Provenance: each value below was estimated by a machine-learned model emulating the named method, and none was calculated or measured. Some random noise has been added.

Our surrogate r2SCAN+rVV10 estimate of the work of separation after relaxation for Re(0001) in contact with MoSi2(001) across an interface containing Cl at a dose of 1.1e15 cm^-2 (remark: this method has passed no lab check, and failed one on pairs that react) is about 1.0 J m⁻².
The value we adopt for the surrogate DFT (r2SCAN) impurity-modified work of separation of Ti5Si3(10-10) covered first with N at a dose of 1.1e15 cm^-2 and then with V(110) (remark: not checked against measurements) is 3.4 J m⁻².
In the case of the Cu3Au(111)/IrO2(101) boundary decorated with Cl impurities at 3.1e14 cm⁻² (remark: this method has passed no lab check, and failed one on pairs that react), the work of adhesion (energy per area to part the interface into relaxed surfaces, leaving the impurity where the energy is lower) from surrogate r2SCAN+rVV10 is 1.3 J m⁻².
When the Ta(110)/YF3(111) stack with 13.4 atoms of Cl per square nanometre between the layers (remark: not checked against measurements) is treated with surrogate DFT (r2SCAN), the relaxed separation work (lower of the values for leaving the impurity on the film or on the substrate) is about 0.4 J m⁻².
For the work of separation after relaxation of Rh(111) on MoN(10-11) with O at an areal density of 11.6 nm^-2 trapped beneath the film (remark: this method has passed no lab check, and failed one on pairs that react), surrogate r2SCAN+rVV10 yields 1.8 J m⁻².
The surrogate r2SCAN+rVV10 result for the interfacial work of separation (both surfaces relaxed, impurity retained by the one that binds it more strongly) of WB(112) covered first with an amount of S equivalent to 0.56 ML and then with Au(111) (remark: this method has passed no lab check, and failed one on pairs that react) is about 0.72 J m⁻².
In this work, the relaxed separation work for W(110) on α-cristobalite-structured SiO2(101) with 3/4 ML of B where the two meet (remark: not checked against measurements) at the surrogate DFT (r2SCAN) level is 0.1 J m⁻².
Result for Mo(110) bonded to C-terminated W2C(110) with an amount of N equivalent to 2/3 ML in between (remark: not checked against measurements), surrogate DFT (r2SCAN) level, relaxed work of separation (impurity left on the energetically preferred surface): 2.3 J m⁻².
With the surrogate r2SCAN+rVV10 functional, the relaxed separation energy per unit area for Cr(110) bonded to La2O3(0001) with N at a dose of 1.1e15 cm^-2 in between (remark: this method failed a lab check: a work of adhesion's change between two substrates) works out to about 1.3 J m⁻².
For Ti(0001) on BaO-terminated BaZrO3(001) with H at a coverage of 1/3 ML trapped beneath the film (remark: this method failed a lab check: a work of adhesion's change between two substrates), the surrogate r2SCAN+rVV10 work of separation (relaxed, with the impurity staying on whichever surface gives the lower energy) is 1.3 J m⁻².
The surrogate DFT (r2SCAN) number for the work of separation of Pd(111) on C-terminated WC(0001) with an amount of B equivalent to 0.46 ML between them (remark: not checked against measurements) is 2.0 J m⁻².
